# Properties predicted by machine learning for known or invented materials (not calculations)

With an ML model of a dielectric-dependent hybrid + SOC, we obtain for Ba0.5Sr0.5ZrO3/Sr0.5Pb0.5HfO3 on LaScO3(001) (remark: this method failed a lab check) an electron barrier from the first layer into the second of -0.17 eV.

With an ML model of a dielectric-dependent hybrid + SOC, we obtain for β-Al1.25Ga0.75O3/β-Al1.5In0.25Ga0.25O3 on β-Ga2O3(001) (remark: this method failed a lab check) an electron barrier from the first layer into the second of -0.22 eV.

With an ML model of a dielectric-dependent hybrid + SOC, we obtain for SrZrO3/Ba0.5Sr0.5ZrO3 on PbZr0.5Hf0.5O3(001) (remark: this method failed a lab check) an electron barrier from the first layer into the second of -0.35 eV.

With an ML model of a dielectric-dependent hybrid + SOC, we obtain for β-(Al0.125Ga0.875)2O3/β-Al0.5In0.5GaO3, coherently strained to (−201)-oriented β-Al1.25In0.25Ga0.5O3 (remark: this method failed a lab check) an electron barrier from the first layer into the second of -0.11 eV.

With an ML model of a dielectric-dependent hybrid + SOC, we obtain for Ba0.5Sr0.5Zr0.25Hf0.75O3/YInO3, coherently strained to (001)-oriented SrHfO3 (remark: this method failed a lab check) an electron barrier from the first layer into the second of -0.61 eV.

With an ML model of a dielectric-dependent hybrid + SOC, we obtain for SrZrO3/Ba0.5Sr0.5Sn0.5Ti0.5O3, coherently strained to (001)-oriented KTaO3 (remark: this method failed a lab check) an electron barrier from the first layer into the second of -0.52 eV.

With an ML model of a dielectric-dependent hybrid + SOC, we obtain for β-AlGaO3/β-Ga2O3, coherently strained to (−201)-oriented β-Al0.25Ga1.75O3 (remark: this method failed a lab check) an electron barrier from the first layer into the second of -0.85 eV.

With an ML model of a dielectric-dependent hybrid + SOC, we obtain for PbTiO3/SrTi0.25Ge0.75O3 on KTaO3(001) (remark: this method failed a lab check) an electron barrier from the first layer into the second of 0.48 eV.

With an ML model of a dielectric-dependent hybrid + SOC, we obtain for LaAl0.75Y0.25O3/NaNbO3, coherently strained to (001)-oriented GdScO3 (remark: this method failed a lab check) an electron barrier from the first layer into the second of -2.93 eV.

Calculations on KNbO3/CaZr0.75Sn0.25O3, coherently strained to (001)-oriented YScO3 with an ML model of a dielectric-dependent hybrid + SOC (remark: this method failed a lab check) yield an electron barrier from the first layer into the second of 3.09 eV.

Calculations on La0.5Y0.5ScO3/PbTiO3, coherently strained to (001)-oriented SrTiO3 with an ML model of a dielectric-dependent hybrid + SOC (remark: this method failed a lab check) yield an electron barrier from the first layer into the second of -2.91 eV.

With an ML model of a dielectric-dependent hybrid + SOC, we obtain for β-Al1.5In0.25Ga0.25O3/β-AlGaO3, coherently strained to (−201)-oriented β-Al0.5Ga1.5O3 (remark: this method failed a lab check) an electron barrier from the first layer into the second of -0.16 eV.